Neural-network predictions (not simulated directly):

When the tetragonal InGaP<sub>2</sub>(100) [zincblende (110)]/cubic RuAl(110) interface is calculated with ML-r2SCAN+rVV10 (remark: this method failed a lab check), the W<sub>sep</sub> is 2.90 J/m².
When Mg<sub>21</sub>Nb<sub>3</sub>CrIn<sub>3</sub>Si<sub>2</sub> (P-1, no. 2) is calculated with ML-r²SCAN, the ΔH<sub>f</sub> is -0.03 eV per atom.
We ran ML-r2SCAN+rVV10 on AgZn<sub>2</sub>InS<sub>4</sub> (I-42m, no. 121) (300 K) and found that its isotope-pure lattice thermal conductivity (LTC) is 3.7 W/(m·K).
We ran an ML model of a learned potential on 87Ga<sub>2</sub>O<sub>3</sub>·13Al<sub>2</sub>O<sub>3</sub> glass and found that its density (d) is 4.13 g/cc.
We ran ML-r²SCAN on the (001) surface plane of Sc<sub>5</sub>S<sub>4</sub>Se (C2/m, no. 12) and found that its E<sub>vac</sub> − E<sub>F</sub> is 3.65 eV.
We ran ML-GGA-PBEsol on Al<sub>2</sub>ZnN (P6<sub>3</sub>/mmc, no. 194) and found that its modulus of rigidity is 56 GPa.
We ran ML-r2SCAN+rVV10 with HSE06 band edges on the NbS<sub>2</sub>/PdS<sub>2</sub> monolayer contact (remark: this method failed a lab check) and found that its E<sub>c</sub> − E<sub>F</sub> at the interface is 1.66 eV.
When the interface of AlAs<sub>0.1875</sub>P<sub>0.8125</sub> with Al<sub>0.1875</sub>Ga<sub>0.8125</sub>As<sub>0.3125</sub>P<sub>0.6875</sub> on a (001) Al<sub>0.3125</sub>Ga<sub>0.6875</sub>P substrate is calculated with ML-HSE06 + SOC (remark: this method failed a lab check), the conduction band discontinuity ΔE<sub>c</sub> (positive if higher in the second layer) is 0.50 eV.